Output of a DFT surrogate for real and hypothetical materials (not first-principles results)

Calculations on AuN2 (space group P21/c) with ML-r²SCAN yield a Poisson's ratio σ of 0.322.

Calculations on LaS2Cl2 (space group P-1) with ML-r2SCAN+rVV10 shifted to the HSE06 gap yield an estimated absorption onset energy minus bandgap of 0.154 eV.